Neural-network predictions:

ML-HSE06 with spin–orbit coupling gives the Ga₀.₁₈₇₅Al₀.₈₁₂₅P/In₀.₄₃₇₅Al₀.₃₁₂₅Ga₀.₂₅P heterojunction, (110) orientation, at the in-plane lattice constant of GaP (remark: this method failed a lab check) a conduction band offset Ec(In₀.₄₃₇₅Al₀.₃₁₂₅Ga₀.₂₅P) − Ec(Al₀.₈₁₂₅Ga₀.₁₈₇₅P) of 0.00 eV.
ML-HSE06 with spin–orbit coupling gives the Ga₀.₃₇₅Al₀.₆₂₅N/Al₀.₈₇₅In₀.₁₂₅N heterojunction, (0001) orientation, at the in-plane lattice constant of ZnO (remark: this method failed a lab check) a conduction band offset Ec(In₀.₁₂₅Al₀.₈₇₅N) − Ec(Al₀.₆₂₅Ga₀.₃₇₅N) of -0.05 eV.
ML-HSE06 with spin–orbit coupling predicts that the CdSe/Mg₀.₉₃₇₅Zn₀.₀₆₂₅Te heterojunction, (001) orientation, at the in-plane lattice constant of CdTe (remark: this method failed a lab check) has a conduction band offset Ec(Zn₀.₀₆₂₅Mg₀.₉₃₇₅Te) − Ec(CdSe) of 1.63 eV.
ML-HSE06 with spin–orbit coupling gives the Mg₀.₃₁₂₅Cd₀.₆₈₇₅S/AlSb₀.₁₂₅As₀.₈₇₅ heterojunction, (001) orientation, at the in-plane lattice constant of Si₀.₅Ge₀.₅ (remark: this method failed a lab check) a conduction band offset Ec(AlAs₀.₈₇₅Sb₀.₁₂₅) − Ec(Cd₀.₆₈₇₅Mg₀.₃₁₂₅S) of 0.52 eV.
ML-HSE06 with spin–orbit coupling predicts that the Ga₀.₁₂₅In₀.₈₇₅P/AlSb₀.₈₇₅As₀.₁₂₅ heterojunction, (110) orientation, at the in-plane lattice constant of InP (remark: this method failed a lab check) has a conduction band offset Ec(AlAs₀.₁₂₅Sb₀.₈₇₅) − Ec(In₀.₈₇₅Ga₀.₁₂₅P) of 0.50 eV.
ML-HSE06 with spin–orbit coupling gives the GaSb₀.₁₈₇₅P₀.₈₁₂₅/Mg₀.₃₁₂₅Zn₀.₆₈₇₅Se heterojunction, (001) orientation, at the in-plane lattice constant of GaAs (remark: this method failed a lab check) a conduction band offset Ec(Zn₀.₆₈₇₅Mg₀.₃₁₂₅Se) − Ec(GaP₀.₈₁₂₅Sb₀.₁₈₇₅) of -0.07 eV.
ML-HSE06 with spin–orbit coupling gives the Al₀.₃₇₅Ga₀.₆₂₅As₀.₉₃₇₅P₀.₀₆₂₅/ZnTe₀.₁₂₅Se₀.₈₇₅ heterojunction, (001) orientation, at the in-plane lattice constant of GaAs (remark: this method failed a lab check) a conduction band offset Ec(ZnSe₀.₈₇₅Te₀.₁₂₅) − Ec(Al₀.₃₇₅Ga₀.₆₂₅As₀.₉₃₇₅P₀.₀₆₂₅) of -0.26 eV.
ML-HSE06 with spin–orbit coupling predicts that the In₀.₂₅Al₀.₁₈₇₅Ga₀.₅₆₂₅N/Ga₀.₁₈₇₅Al₀.₈₁₂₅N heterojunction, (0001) orientation, at the in-plane lattice constant of AlN (remark: this method failed a lab check) has a conduction band offset Ec(Al₀.₈₁₂₅Ga₀.₁₈₇₅N) − Ec(In₀.₂₅Al₀.₁₈₇₅Ga₀.₅₆₂₅N) of 1.58 eV.
ML-HSE06 with spin–orbit coupling gives the Sn₀.₀₆₂₅Ge₀.₉₃₇₅/AlP₀.₅As₀.₅ heterojunction, (001) orientation, at the in-plane lattice constant of Zn₀.₅Mg₀.₅S (remark: this method failed a lab check) a conduction band offset Ec(AlAs₀.₅P₀.₅) − Ec(Ge₀.₉₃₇₅Sn₀.₀₆₂₅) of -0.16 eV.
ML-HSE06 with spin–orbit coupling gives InAs/ZnS0.25Te0.75 on InP(001) (remark: this method failed a lab check) a conduction band offset Ec(ZnS₀.₂₅Te₀.₇₅) − Ec(InAs) of 1.19 eV.
ML-HSE06 with spin–orbit coupling gives the AlAs/Al₀.₈₁₂₅In₀.₁₈₇₅P heterojunction, (001) orientation, at the in-plane lattice constant of GaAs (remark: this method failed a lab check) a conduction band offset Ec(In₀.₁₈₇₅Al₀.₈₁₂₅P) − Ec(AlAs) of -0.26 eV.
ML-HSE06 with spin–orbit coupling predicts that the Zn₀.₇₅Mg₀.₂₅S₀.₀₆₂₅Te₀.₉₃₇₅/Zn₀.₄₃₇₅Cd₀.₁₈₇₅Mg₀.₃₇₅S₀.₆₂₅Se₀.₃₇₅ heterojunction, (001) orientation, at the in-plane lattice constant of GaAs (remark: this method failed a lab check) has a conduction band offset Ec(Zn₀.₄₃₇₅Cd₀.₁₈₇₅Mg₀.₃₇₅S₀.₆₂₅Se₀.₃₇₅) − Ec(Zn₀.₇₅Mg₀.₂₅S₀.₀₆₂₅Te₀.₉₃₇₅) of -0.48 eV.
ML-HSE06 with spin–orbit coupling predicts that the Ga₀.₁₈₇₅In₀.₈₁₂₅As/Al₀.₃₁₂₅Ga₀.₆₈₇₅As₀.₈₁₂₅Sb₀.₁₈₇₅ heterojunction, (001) orientation, at the in-plane lattice constant of InP (remark: this method failed a lab check) has a conduction band offset Ec(Al₀.₃₁₂₅Ga₀.₆₈₇₅As₀.₈₁₂₅Sb₀.₁₈₇₅) − Ec(In₀.₈₁₂₅Ga₀.₁₈₇₅As) of 0.66 eV.
ML-HSE06 with spin–orbit coupling predicts that the Zn₀.₆₂₅Mg₀.₃₇₅O/In₀.₁₂₅Al₀.₆₂₅Ga₀.₂₅N heterojunction, (0001) orientation, at the in-plane lattice constant of In₀.₃₁₂₅Ga₀.₆₈₇₅N (remark: this method failed a lab check) has a conduction band offset Ec(In₀.₁₂₅Al₀.₆₂₅Ga₀.₂₅N) − Ec(Mg₀.₃₇₅Zn₀.₆₂₅O) of 0.13 eV.
ML-HSE06 with spin–orbit coupling predicts that Al0.8125Ga0.1875P0.375Sb0.625/Hg0.1875Cd0.8125S on InP(001) (remark: this method failed a lab check) has a conduction band offset Ec(Hg₀.₁₈₇₅Cd₀.₈₁₂₅S) − Ec(Al₀.₈₁₂₅Ga₀.₁₈₇₅P₀.₃₇₅Sb₀.₆₂₅) of -1.03 eV.
ML-HSE06 with spin–orbit coupling gives the CdTe₀.₅Se₀.₅/InSb heterojunction, (110) orientation, at the in-plane lattice constant of In₀.₅Ga₀.₅Sb (remark: this method failed a lab check) a conduction band offset Ec(InSb) − Ec(CdSe₀.₅Te₀.₅) of 0.14 eV.